Learned estimates of DFT results for known or invented materials (not simulated directly)

1. ZnCdS2 (Pmn21, orthorhombic): ML-r²SCAN+rVV10 and r²SCAN highest figure of merit for piezoelectric energy harvesting 1.45 GPa
2. KMgPO4 (Pna21): ML-r2SCAN highest figure of merit for piezoelectric energy harvesting 2.43 GPa